Output of a DFT surrogate for materials that may not exist (not first-principles results)

1. cubic Cs₂KMnBr₆ (Fm3̄m): ML-r2SCAN+U+rVV10 plasma frequency 1.0 eV
2. orthorhombic CuMg₁₄MnO₁₆ (Pmmm): ML-r2SCAN+U plasma frequency 1.1 eV
3. cubic Hf₃MgTc₂ (Pm3̄m): ML-r2SCAN plasma frequency 3.8 eV
4. cubic Rh₃Cd₂P (P4₁32): ML-r2SCAN plasma frequency 2.3 eV
5. orthorhombic NbRuPt₂Rh₄ (Amm2): ML-r2SCAN plasma frequency 4.3 eV
6. cubic Sc₃Cr₂In₃Mo₁₆Pd₃Au₃ (F4̄3m): ML-r2SCAN plasma frequency 2.5 eV
7. CuAu5Al4 (Immm): ML-r2SCAN plasma frequency 6.4 eV
8. FePt4Au (P4/mmm): ML-r2SCAN plasma frequency 6.5 eV
9. cubic Er₂Ni₂₁B₆ (Fm3̄m): ML-r2SCAN plasma frequency 2.8 eV
10. Rh4IrAl5 (P4/mmm): ML-r2SCAN plasma frequency 4.3 eV
11. tetragonal HfTi₂O (P4/mmm): ML-r2SCAN plasma frequency 3.8 eV
12. NiPd2B2 (Pmmm): ML-r2SCAN plasma energy in r2SCAN 5.1 eV
13. Na3Ti10B10 (P3): ML-r2SCAN plasma frequency 2.4 eV
14. cubic Nb₆CoSn (Pm3̄): ML-r2SCAN plasma frequency 2.8 eV
15. tetragonal Ca₂Ag₃GaGe₄ (P4̄m2): ML-r2SCAN plasma frequency 4.4 eV
16. orthorhombic Mn₆Fe₇Si₆B (Cmme): ML-r2SCAN plasma frequency 2.1 eV
17. Pd6SbAg (C2/m): ML-r2SCAN plasma frequency 4.3 eV
18. Zr14Zn21Sn3Au2 (I4/mmm): ML-r2SCAN plasma frequency 2.2 eV
19. ZrTi2AlB (P4/mmm): ML-r2SCAN plasma frequency 2.2 eV
20. monoclinic Ti₃TaMo (C2/m): ML-r2SCAN plasma frequency 3.3 eV
21. Ta6FeGa2 (P-62m): ML-r2SCAN plasma frequency 3.6 eV
22. rhombohedral Ni₃FeSe₆ (R3): ML-r2SCAN plasma frequency 2.1 eV
23. tetragonal V₇Ga (I4/mmm): ML-r2SCAN plasma frequency 3.0 eV
24. tetragonal Ba₂AuMn₇ (P4̄m2): ML-r2SCAN plasma frequency 2.1 eV